| formula | space group | functional | spin-splitting coefficient α_CB [eV Å] |
|---|---|---|---|
| CaGeP2 | C2/c, #15 | ML-r2SCAN + SOC | 0.000 |
| NiBi4PbO9 | P-31c | ML-r2SCAN + SOC | 0.000 |